Estimates, from a fitted model

Table. ML-estimated refraction index.
PClNF: 1.57
Na2PdF6: 1.53
NaGaCl4: 1.57
Na2MnF4: 1.37
K0.84Na0.16AlGeO4 (P63): 1.57
Li6Mg2C4SO16: 1.55
Ca5As3ClO12: 1.72
Ca2CdP1.98Sn0.02: 3.09
KTlC4O4: 1.94
Nb2Ba2O7: 2.13
Rb4Ba2CaSi2P6: 2.57
Si(SeO3)2: 1.80
NaZn4SbO7: 1.92
La2CdIrO6: 1.49
Na2Ca2S3O12: 1.54
ZnH4NCl3 (#123): 1.63
Ni(SN)2: 2.65
Be3Cu3P4: 3.61
K2ZnCl4Na4O2: 1.55
Sn0.541Be0.011Cd0.273Ni0.175F2: 1.71
Y2SeO2: 2.24
K3Cr2Br9: 1.96
KCa(NO2)3: 1.61
Br5H8N5: 1.83